Estimated by a model fitted to DFT

compound; theory; remark; work per unit area to separate the interface into two free surfaces [J m⁻²]
Bi4Ge3O12 (100) with a HfW2 (100) overlayer; estimated r2SCAN+rVV10; this method failed a lab check: work of separation; 3.47
Ba2PCl (0001) with a Zr (10-10) overlayer; estimated r2SCAN+rVV10; this method failed a lab check: work of separation; 0.9
AlInAs2 (100) [zincblende (110)] with a K2S3 (100) overlayer; estimated r2SCAN+rVV10; -; 0.88
ThSiO4 (100) with an InSe (0001) [P63/mmc] overlayer; estimated r2SCAN+rVV10; -; 0.3